Predictions of a model fitted to DFT for real and hypothetical materials (not first-principles results):

cubic GaN in Fm3̄m, missing nitrogen atom by ML-DD-RSH-CAM (remark: further charges may be stable) => transition level above valence band (+1/0) 2.33 eV
CsBaAs3 in C2/m by ML-r²SCAN+rVV10 => bulk modulus 22.8 GPa
1L-PdS₂/scandium (101̄0) interface by ML-r²SCAN+rVV10 with HSE06 band edges (remark: this method failed a lab check) => electron barrier 1.27 eV
tetragonal Ni₉Zn₂Zr in P4/mmm by ML-r2SCAN => formation energy -0.20 eV per atom
Y5O2NS4 in C2/m by ML-r2SCAN => bulk modulus 99 GPa
Ba2RuPdN in P-3m1 by ML-r2SCAN => predicted band gap 0.00 eV
NiTa2O6 in P42/mnm, Ni and Ta on each other's sites, charge: 0 by ML-r²SCAN+U => energy to exchange two nearby atoms 0.88 eV
melt-quenched amorphous zirconium niobium hafnium oxide (Zr₀.₆₃Nb₀.₂₉Hf₀.₀₈O₂.₁₄₅) by ML-r²SCAN+rVV10 (remark: a learned potential made the glass) => Young's modulus 123 GPa
amorphous hafnium oxide with a V₃W overlayer by ML-r2SCAN (remark: a learned potential made the glass; this method failed a lab check) => effective work function 3.77 eV
triclinic C₂H₆N₄S in P1̄ by ML-HSE06 => predicted band gap 4.64 eV
orthorhombic CoN₃ in Pmma, (1 1 2) surface plane by ML-r2SCAN => work function 4.30 eV
monoclinic La₈NS₃Se₁₀Sn₂ in Pm by ML-r²SCAN+rVV10 => predicted band gap 0.00 eV
tantalum pentoxide (111) covered by lead (001) by ML-r²SCAN+rVV10 with HSE06 band edges => electron barrier 0.87 eV
monoclinic K₂Se₃Sn₂ in P2₁/c, (1 1 1) surface plane by ML-r²SCAN+rVV10 => surface energy 0.29 J/m²
tetragonal Cs in I4₁/amd, isolated Pd solute atom by ML-r2SCAN => heat of solution from its element 0.49 eV
monoclinic Ca₂CrNbO₆ in P2₁/m by ML-r²SCAN+U => formation energy -3.10 eV per atom
triclinic C₁₄H₈Ag₂N₈ in P1̄ by ML-HSE06 => predicted band gap 3.50 eV
film of Au₃In on germanium (110) by ML-r2SCAN => interface energy 0.47 J/m²
wurtz-stannite Ag₂CdGeS₄, substitutional antimony impurity at the cadmium site by ML-HSE06 (remark: further charges may be stable) => transition level above valence band (+1/0) 1.26 eV
orthorhombic MgNbO₄Rb in Pna2₁, (0 1 0) surface plane, from the bulk band edges by ML-HSE06 => ionization energy 7.60 eV
Nb10V15Zn6Cr9 in P-1 by ML-r2SCAN => shear modulus 59 GPa
dicobalt boride (101) (I4/mcm)/molybdenum diselenide (0001) (P6₃/mmc) junction by ML-r²SCAN+rVV10 (remark: this method failed a lab check) => work of separation 1.16 J/m²
Si₁₋ₓGeₓ (x = 0.53125)/Si₁₋ₓSnₓ (x = 0.0625) heterostructure on Si₀.₆₂₅Ge₀.₃₇₅(110) by ML-HSE06 with spin–orbit coupling (remark: this method failed a lab check) => electron barrier from the first layer into the second -0.23 eV
triclinic Ca₂O₁₈Ru₇ in P1̄, neutral missing calcium atom, Ca-rich by ML-r2SCAN => formation energy 8.18 eV
Fe4B6O13 in Cc by ML-r²SCAN+U => shear modulus 48.5 GPa
triclinic FeP₃ in P1̄, substitutional vanadium impurity at the iron site by ML-HSE06 (remark: further charges may be stable) => transition level above valence band (0/-1) 1.27 eV
monoclinic AlAuTe₂ in Cc by ML-r²SCAN+rVV10 => shear modulus 13.4 GPa
film of titanium diboride on beryllium telluride (110) by ML-r2SCAN => interface energy 2.21 J/m²
cubic BaZr in Pm3̄m by ML-r2SCAN => plasma frequency 3.34 eV
BaₓSr₁₋ₓTiO₃ (x = 0.5)/CaHfₓTi₁₋ₓO₃ (x = 0.25) heterostructure on SrTiO₃(001) by an ML model of a dielectric-dependent hybrid with spin–orbit coupling (remark: this method failed a lab check) => electron barrier from the first layer into the second 0.32 eV
amorphous silica with an AuCo overlayer by ML-r2SCAN (remark: a learned potential made the glass) => unrelaxed work of separation 0.07 J/m²
amorphous Si87Sr13 oxynitride with 19% N by ML-r²SCAN with HSE06's shift (remark: a learned potential made the glass; this method failed a lab check) => predicted Tauc gap 5.71 eV